Formula & Functional & Remark & Density [g/cm^3] \\
\hline
amorphous Zn32Ga29As29Al10 oxide & ML-r²SCAN+rVV10 & a learned potential made the glass & 4.78 \\
amorphous In45Te43As12 & ML-r²SCAN+rVV10 & a learned potential made the glass & 5.94 \\